Machine-learning estimates, not calculations

{"compound": "monoclinic HfO2", "system": "Ca atom occupying a Hf site paired with a K atom occupying a Hf site", "method": "surrogate HSE06", "energy released by the reaction Ca_Hf(0) + K_Hf(-1) → Ca_Hf–K_Hf(-1) [eV]": 1.56}
{"compound": "wurtzite GaN", "space_group": "P63mc", "system": "Br substituting for N next to a vacant N site", "method": "ML-predicted HSE06", "binding energy at E_F = the valence band's top [eV]": -1.25}